Properties predicted by machine learning for known or invented materials:

ML-HSE06+SOC predicts that the junction between Si and Si0.5Ge0.375Sn0.125, (110) orientation, at the in-plane lattice constant of Ge (remark: this method failed a lab check) has a ΔE_c (Si0.5Ge0.375Sn0.125 relative to Si) of 0.31 eV.

ML-HSE06+SOC predicts that In0.9375Ga0.0625As/In0.625Al0.1875Ga0.1875As0.125Sb0.875 on InP(001) (remark: this method failed a lab check) has a ΔE_c (In0.625Al0.1875Ga0.1875As0.125Sb0.875 relative to In0.9375Ga0.0625As) of 0.80 eV.

ML-HSE06+SOC gives the junction between In0.125Al0.4375Ga0.4375N and InN, (0001) orientation, at the in-plane lattice constant of GaN (remark: this method failed a lab check) a ΔE_c (InN relative to In0.125Al0.4375Ga0.4375N) of -1.43 eV.

ML-HSE06+SOC predicts that the junction between AlN and Al0.75In0.25N, (10−10) orientation, at the in-plane lattice constant of ZnO (remark: this method failed a lab check) has a ΔE_c (In0.25Al0.75N relative to AlN) of -1.07 eV.